Surrogate-model predictions

estimated r2SCAN+rVV10 gives ThRh3(111) on top of Ag(110) an interface separation energy of 2.48 J m-2.

estimated r2SCAN+rVV10 predicts that Li2ZrF6(10-10) on top of GaBO3(10-11) has an interface separation energy of 0.72 J m-2.

estimated r2SCAN+rVV10 predicts that MgI2(01-11) on top of BiAlO3(11-20) has an interface separation energy of 0.79 J m-2.

estimated r2SCAN+rVV10 gives Fm-3m Pd(111) on P63/mmc Ti(10-11) an interface separation energy of 5.51 J m-2.

estimated r2SCAN+rVV10 gives Li2Se(111) on top of cubic GeTe(111) an interface separation energy of 0.46 J m-2.

estimated r2SCAN+rVV10 predicts that Sr(111) on Nb2C(01−12) (anti-CdI2 structure) (remark: this method has passed no lab check, and failed one on pairs that react) has a work of interfacial separation per unit area of 1.79 J m-2.

estimated r2SCAN+rVV10 gives P63/mmc Zr(0001) on Fd-3m SrPd2(111) an interface separation energy of 2.52 J m-2.

estimated r2SCAN+rVV10 predicts that Cmcm ZrSi(010) on P-6m2 TaN(10-10) has an interface separation energy of 1.72 J m-2.

estimated r2SCAN+rVV10 predicts that HfC(100) on top of Nb3Te4(10-10) has an interface separation energy of 1.35 J m-2.

estimated r2SCAN+rVV10 gives ZrSiS(001) on top of YH2(110) an interface separation energy of 1.62 J m-2.

estimated r2SCAN+rVV10 gives Cu3Al(001) on top of Rb2PtC2(10-10) (remark: this method failed a lab check: work of separation) an interface separation energy of 0.52 J m-2.

estimated r2SCAN+rVV10 predicts that ZrN(100) on top of Ag2BaS2(0001) (remark: this method failed a lab check: work of separation) has an interface separation energy of 1.05 J m-2.

estimated r2SCAN+rVV10 gives Ir2P(111) on top of ZrTe2(0001) an interface separation energy of 1.52 J m-2.

estimated r2SCAN+rVV10 predicts that TiAl(001) on top of BAs(110) (remark: this method failed a lab check: work of separation) has an interface separation energy of 3.84 J m-2.

estimated r2SCAN+rVV10 predicts that LaH2(110) on top of NiSb(10-11) has an interface separation energy of 1.78 J m-2.

estimated r2SCAN+rVV10 predicts that Sr(111) on YSi(010) (CrB structure) (remark: this method has passed no lab check, and failed one on pairs that react) has a work of interfacial separation per unit area of 1.15 J m-2.